Output of a DFT surrogate (not calculations):

At the ML-r2SCAN+rVV10 with HSE06 band edges level, a NbN(100) contact to ML GeSe (remark: this method failed a lab check) shows a φBn of 0.46 eV.

According to ML-HSE06, monoclinic Li3Ag21B8S24 (space group C2/c, #15) has a high-frequency dielectric constant ε∞ of 5.76.